These calculated values have been blurred a little, so none is exact.

At the approximate r²SCAN level, the energy to transfer the dopant from the GaAs interior to the interface for Al0.5Ga0.5As on GaAs(001) with F incorporated interstitially at the interface (0.78×10¹⁴ per cm²) is about -0.8 eV.
Here the energy to transfer the dopant from the GaN interior to the interface for the AlN/GaN(0001) heterojunction with an interfacial O_N defect (2.85×10¹⁴ per cm²) is given by approximate HSE as 0.14 eV.
Method: approximate r²SCAN; property: impurity energy at the interface relative to the Ge interior; structure: B substituting for Ge or Si at the interface of Ge grown on Si0.25Ge0.75(001) (0.79×10¹⁴ per cm²) (remark: the alloy is an ordered stand-in); value: about 0.03 eV.
For a substitutional Ge impurity (Ga or In site) at the In0.25Ga0.75As/GaAs(001) interface (1.56×10¹⁴ per cm²), the approximate r²SCAN energy to transfer the dopant from the In0.25Ga0.75As interior to the interface is about 0.04 eV.
In this work, the impurity energy at the interface relative to the Si interior for Sb substituting for Ge or Si at the Si0.5Ge0.5/Si(110) heterointerface (1.19×10¹⁴ per cm²) (remark: the alloy is an ordered stand-in) at the approximate HSE level is about 0.0 eV.
If approximate r²SCAN is used for the Si0.5Ge0.5/Ge(001) heterojunction with an interfacial Ge or Si atom replaced by Zn (1.55×10¹⁴ per cm²) (remark: the alloy is an ordered stand-in), the resulting energy to transfer the dopant from the Si0.5Ge0.5 interior to the interface is -0.40 eV.
The approximate r²SCAN functional places the impurity energy at the interface relative to the Si interior for N substituting for Ge or Si at the Si0.5Ge0.5/Si(111) heterointerface (1.95×10¹⁴ per cm²) (remark: another sort of site lies lower; the alloy is an ordered stand-in) at -0.22 eV.
Entry for interfacial O_i in GaP/Si(001) (1.69×10¹⁴ per cm²): approximate HSE impurity energy at the interface relative to the Si interior = -0.2 eV.
Approximate r²SCAN energy to transfer the dopant from the GaN interior to the interface for a substitutional Ge impurity (Al or Ga site) at the Al0.25Ga0.75N/GaN(0001) interface (0.95×10¹⁴ per cm²): about -0.04 eV.
According to approximate r²SCAN, the impurity energy at the interface relative to the Ge interior for Na as an interstitial at the interface of Si0.5Ge0.5 on Ge(001) (0.78×10¹⁴ per cm²) (remark: the alloy is an ordered stand-in) equals -0.08 eV.
Based on approximate r²SCAN, the energy to transfer the dopant from the In0.25Ga0.75N interior to the interface for the In0.25Ga0.75N/GaN(0001) heterojunction with an interfacial Sb_N defect (2.85×10¹⁴ per cm²) is estimated at about -0.19 eV.
Here the energy to transfer the dopant from the GaN interior to the interface for Se in place of N at the interface of In0.25Ga0.75N on GaN(0001) (0.95×10¹⁴ per cm²) is given by approximate r²SCAN as about -0.83 eV.
For Sn substituting for Ge or Si at the Si0.75Ge0.25/Si(110) heterointerface (1.19×10¹⁴ per cm²) (remark: the alloy is an ordered stand-in), approximate r²SCAN gives the energy to transfer the dopant from the Si0.75Ge0.25 interior to the interface as about 0.04 eV.
The approximate HSE data give the energy to transfer the dopant from the Si0.5Ge0.5 interior to the interface for O as an interstitial at the interface of Si0.5Ge0.5 on Si(110) (1.19×10¹⁴ per cm²) (remark: the alloy is an ordered stand-in) as about 0.02 eV.
If approximate HSE is used for a substitutional Be impurity (Al or Ga site) at the Al0.5Ga0.5As/GaAs(001) interface (1.56×10¹⁴ per cm²), the resulting energy to transfer the dopant from the Al0.5Ga0.5As interior to the interface is -0.14 eV.
As for Mn in place of Ga or In at the interface of In0.25Ga0.75N on GaN(0001) (2.85×10¹⁴ per cm²) (remark: a nearly equal site gives another shift), the energy to transfer the dopant from the In0.25Ga0.75N interior to the interface with approximate HSE comes out at about -0.03 eV.
Within the approximate r²SCAN approximation, the impurity energy at the interface relative to the Si interior for substitutional Tl on Ge or Si sites at the Ge/Si(001) interface (0.84×10¹⁴ per cm²) takes the value -0.4 eV.
For the Al0.25Ga0.75N/GaN(0001) heterojunction with an interfacial S_N defect (2.85×10¹⁴ per cm²), we find the approximate r²SCAN energy to transfer the dopant from the GaN interior to the interface to be about 0.0 eV.
